Please note that all values here are machine-learned estimates of the indicated method's results, not actual calculations or measurements. Some random noise has been added.

The ML-HSE06 hybrid DFT value of the E<sub>bind</sub> (neutral defects, energy released on pairing) for a substitutional O impurity at the Se site adjacent to the Zr interstitial (O<sub>Se</sub>–Zr<sub>i</sub>) in zinc-blende ZnSe is 1.7 eV.
Method: ML-HSE06 hybrid DFT; property: complex binding energy (> 0 is attractive) for neutral pair from neutral constituents; structure: interstitial Li next to interstitial Mn in zinc-blende SiGe (F-43m, an ordered alloy); value: about 0.9 eV.
In the case of the Cr(110)/Pd₂Si(101̄1) interface after the addition of 3/4 ML of Cl (remark: not checked against measurements), the interfacial work of separation (both surfaces relaxed, impurity retained by the one that binds it more strongly) from ML-r2SCAN meta-GGA is 0.58 J/m2.
For reference, the ML-r2SCAN meta-GGA bulk-to-interface transfer energy (dopant energy at the best interface site minus that in the semiconductor) for the Pd₅B₂/Si(100) interface with substitutional P on the Si site (remark: an idealized interface) is -0.8 eV.
Method: ML-HSE06 hybrid DFT; property: E_bind (neutral pair from neutral constituents, isolated defects minus complex); structure: the niobium–zirconium complex (NbSi–ZrSi) in elemental silicon-I; value: 2.7 eV.
Turning to a defect pair of an O vacancy and interstitial Fe (V_O–Fe_i) in rhombohedral perovskite AlLaO3, the ML-HSE06 hybrid DFT binding energy (positive if they attract) (between neutral defects) amounts to 1.9 eV.
Applied to Ir(001) in contact with Li₂SiO₃(100) across an interface containing 4.0e14 N atoms per square centimetre (remark: this method failed a lab check: a work of adhesion's change between two substrates), ML-r2SCAN+rVV10 gives the work of separation (relaxed, with the impurity staying on whichever surface gives the lower energy) as about 0.7 J/m2.
The short answer is that the ML-HSE06 hybrid DFT association energy (positive if bound) for neutral pair from neutral constituents for Br on F's site next to interstitial F in CaF2 (Fm-3m) is about -0.39 eV.
What does ML-r2SCAN meta-GGA give for the relaxed separation work (lower of the values for leaving the impurity on the film or on the substrate) of the interface between Rh(111) and corundum-structured Al₂O₃(0001) containing Cl at 7.7 atoms per nm² (remark: not checked against measurements)? about 0.4 J/m2.
